monoclinic Ag2Al2Se3S [No. 5] by ML-hybrid DFT (HSE06) → predicted least direct gap with spin-orbit coupling 2.51 eV
monoclinic FrRbMnIn2S6 [No. 8] by ML-DFT (r2SCAN) → formation energy with spin-orbit coupling -0.95 eV/atom
rhombohedral CoSiO3 [No. 148] by ML-r²SCAN+U → distance to the next conduction band of its spin 0.02 eV
hexagonal LaNi3Cu2 [No. 191] by ML-DFT (r2SCAN) → lowest plasma frequency 3.21 eV
orthorhombic Y4SnGe2O9F6 [No. 63] by ML-DFT (r2SCAN) → birefringence 0.030
tetragonal SrSn4As5 [No. 87] by ML-DFT (r2SCAN) → states at Fermi level with spin-orbit coupling 0.311 per eV per atom
tetragonal Cu2AlBS4 [No. 82], La_Al defect, growth conditions giving the lowest defect formation energy by ML-r²SCAN with HSE06 band edges (remark: further charges may be stable) → formation energy with Fermi level at valence band top (charge -1) 5.44 eV
rhombohedral Sn3P4 [No. 166] by ML-r²SCAN+rVV10 → resistivity times mean free path along best axis 33.2 ×10⁻¹⁶ Ω m²
triclinic La3P3PdC2O3 [No. 1] by ML-DFT (r2SCAN) → mean sound speed 2.89 km/s
TaAgAl [P21/m] by ML-DFT (r2SCAN) → predicted band gap with spin-orbit coupling 0.00 eV
orthorhombic ordered Ta0.5Nb0.5O2 [No. 65] by ML-r²SCAN+U → elastic constant (C13) 165 GPa
hexagonal CsYbS2 [No. 194], at 300 kelvin by ML-r²SCAN+rVV10 → median lifetime (heat carriers) 18.3 ps